Surrogate-model predictions

{"compound": "ZnSnP2(110) [I-42d] grown on Pb2ZrTiO6(100) [I4mm] [perovskite (110)]", "method": "ML-predicted r²SCAN+rVV10", "separation work [J/m²]": 1.11}
{"compound": "LaCd(111) [Pm-3m] grown on FeP2(010) [Pnnm]", "method": "ML-predicted r²SCAN+rVV10", "remark": "this method failed a lab check: work of separation", "separation work [J/m²]": 2.81}
{"compound": "Ti(0001) [P63/mmc] grown on Co2B(211) [I4/mcm]", "method": "ML-predicted r²SCAN+rVV10", "separation work [J/m²]": 5.37}
{"compound": "P-4m2 AlGaAs2(100) [zincblende (110)] on P63mc ZnO(11-20)", "method": "ML-predicted r²SCAN+rVV10", "separation work [J/m²]": 1.33}
{"compound": "Bi4Se3(0001) [R-3m] grown on InP(111)A [F-43m]", "method": "ML-predicted r²SCAN+rVV10", "remark": "this method failed a lab check: work of separation", "separation work [J/m²]": 0.47}
{"compound": "W(110) [Im-3m] grown on Pt2Ge3(100) [Pnma]", "method": "ML-predicted r²SCAN+rVV10", "separation work [J/m²]": 3.83}
{"compound": "Zn(0001) on top of NiGe(011)", "method": "ML-predicted r²SCAN+rVV10", "remark": "this method has passed no lab check, and failed one on pairs that react", "ideal work of separation (W_sep) [J/m²]": 1.57}
{"compound": "Cmc21 Ge2ON2(010) on F-43m BeSe(110)", "method": "ML-predicted r²SCAN+rVV10", "separation work [J/m²]": 1.87}